Learned estimates of DFT results for possibly hypothetical materials (not calculations):

When the (150) surface of Ge2Te2Se [Cmc21] is calculated with an ML model of the study of adsorption in HSE06+D4 (starting from r2SCAN+rVV10's structures), the sulfur adsorption energy E_ads at the HSE06-D4 level is 0.19 eV.
We ran an ML model of the study of adsorption in HSE06 (starting from r2SCAN's structures) on the (130) surface of ScSr3 [Cmcm] and found that its hybrid-DFT (HSE06) adsorption energy for *O is -3.26 eV.
We ran ML-r2SCAN on a BaY/a-HfO2 gate stack (remark: a learned potential made the glass) and found that its work of separation W_sep without relaxation is 2.69 J/m2.
When monolayer PdSe2 on Ir(111) is calculated with ML-r2SCAN+rVV10 with HSE06 band edges (remark: this method failed a lab check), the Schottky barrier Φn is 1.06 eV.
We ran ML-r2SCAN+rVV10 on orthorhombic PtO2(010) covered by TiO2(101) (I41/amd) (remark: this method failed a lab check) and found that its separation work is 1.49 J/m2.
When Ca6Se5S [C2/m] is calculated with ML-r2SCAN+rVV10, the formation energy is -2.36 eV per atom.
We ran ML-r2SCAN on Li3Mn4Ga2FeCo7Sn3 [P1] and found that its estimated band gap Eg is 0.00 eV.
We ran ML-r2SCAN+rVV10 with HSE06 band edges on the Cd vacancy (V_Cd) in CsRbMgCdSb2 [P4/nmm] (remark: further charges may be stable) and found that its acceptor ionization energy (-1/0) is 0.11 eV.